# A fitted model's guesses for known or invented materials (not simulated directly)

We ran ML-r²SCAN on La3Hf on amorphous ZrO2 (remark: a learned potential made the glass; this method failed a lab check) and found that its effective work function is 3.58 eV.

When the amorphous ZrO2/W3Bi interface is calculated with ML-r²SCAN (remark: a learned potential made the glass; this method failed a lab check), the effective work function is 4.28 eV.

We ran ML-r²SCAN on the amorphous Al2O3/crystalline N interface, with 4.5 O/nm² at the interface (remark: a learned potential made the glass; this method failed a lab check) and found that its effective work function is 5.15 eV.

We ran ML-r²SCAN on SiPt on amorphous SiO2 (remark: a learned potential made the glass; this method failed a lab check) and found that its effective work function is 4.49 eV.

When the amorphous Al2O3/Ti3Nb interface is calculated with ML-r²SCAN (remark: a learned potential made the glass; this method failed a lab check), the effective work function is 3.75 eV.

When the amorphous SiO2/Nb3Au interface is calculated with ML-r²SCAN (remark: a learned potential made the glass; this method failed a lab check), the effective work function is 4.15 eV.

When the amorphous HfO2/Ga3Lu interface is calculated with ML-r²SCAN (remark: a learned potential made the glass; this method failed a lab check), the effective work function is 3.53 eV.

We ran ML-r²SCAN on the amorphous HfO2/Ni3Mo interface, with 4.5 O/nm² at the interface (remark: a learned potential made the glass; this method failed a lab check) and found that its effective work function is 4.83 eV.

When the amorphous ZrO2/crystalline Ti3Mo interface is calculated with ML-r²SCAN (remark: a learned potential made the glass; this method failed a lab check), the effective work function is 3.60 eV.

When the amorphous HfO2/largely disordered HfPt interface, with 2 O/nm² at the interface is calculated with ML-r²SCAN (remark: a learned potential made the glass; this method failed a lab check), the effective work function is 3.65 eV.

When CoIn on amorphous Al2O3 is calculated with ML-r²SCAN (remark: a learned potential made the glass; this method failed a lab check), the effective work function is 4.07 eV.

We ran ML-r²SCAN on crystalline Sc3YPd4 on amorphous ZrO2 (remark: a learned potential made the glass; this method failed a lab check) and found that its effective work function is 3.57 eV.

We ran ML-r²SCAN on BaPt on amorphous ZrO2 (remark: a learned potential made the glass; this method failed a lab check) and found that its effective work function is 3.57 eV.

We ran ML-r²SCAN on the amorphous ZrO2/crystalline Ru3Al interface, with 7 O/nm² at the interface (remark: a learned potential made the glass; this method failed a lab check) and found that its effective work function is 4.77 eV.

We ran ML-r²SCAN on Ta3La on amorphous SiO2 (remark: a learned potential made the glass; this method failed a lab check) and found that its effective work function is 3.20 eV.

When the amorphous HfO2/Ru3Ti interface is calculated with ML-r²SCAN (remark: a learned potential made the glass; this method failed a lab check), the effective work function is 4.16 eV.